Estimates for ideal, clean interfaces

| compound | theory | work of separation (WoS) [J m-2] |
|---|---|---|
| Cu2CdGeS4 (010) (Pmn21) deposited on PtS (110) (P42/mmc) | estimated r²SCAN+rVV10 | 0.8 |